Estimates for ideal, clean interfaces

## Bi₂Ru₂O₇ (111)/Sb₂Te (0001)
ML-r2SCAN+rVV10 results
work of separation: 0.7 J m⁻²

## MgCu₂ (111)/ScGe₂ (021)
ML-r2SCAN+rVV10 results
work of separation: 2.7 J m⁻²

## Fm-3m Pd(111) on F-43m BAs(110)
ML-r2SCAN+rVV10 results
remark: this method failed a lab check: work of separation
work of separation: 2.9 J m⁻²

## Sn (101)/Co₂MnSi (111)
ML-r2SCAN+rVV10 results
work of separation: 3.2 J m⁻²

## Ir (100)/InF₃ (10-14)
ML-r2SCAN+rVV10 results
remark: this method failed a lab check: work of separation
work of separation: 1.4 J m⁻²

## P63/mmc Ti2AlC(0001) on I4/mmm NbPd3(001)
ML-r2SCAN+rVV10 results
work of separation: 4.9 J m⁻²

## Pm-3m ScAl3(111) on Fm-3m Rb2Se(111)
ML-r2SCAN+rVV10 results
remark: this method failed a lab check: work of separation
work of separation: 0.6 J m⁻²

## Al (100)/CdSnAs₂ (100)
ML-r2SCAN+rVV10 results
remark: this method failed a lab check: work of separation
work of separation: 0.9 J m⁻²

## CsH (110)/Ca₂Sn (100)
ML-r2SCAN+rVV10 results
work of separation: 0.7 J m⁻²

## HfS₃ (001)/Rh₂O₃ (001)
ML-r2SCAN+rVV10 results
work of separation: 0.6 J m⁻²

## Ni(111) on Li2SiO3(100) (lithium metasilicate structure)
ML-r2SCAN+rVV10 results
remark: this method failed a lab check: a work of adhesion's change between two substrates
work of separation: 0.6 J m⁻²

## TaTe₄ (100)/Nb₄N₅ (001)
ML-r2SCAN+rVV10 results
work of separation: 0.9 J m⁻²